A fitted model's guesses (not first-principles results).

cubic SiC2N4(110)/cubic Cr(100)
functional: ML-r2SCAN+rVV10
remark: this method failed a lab check
interface separation energy: 1.47 J/m2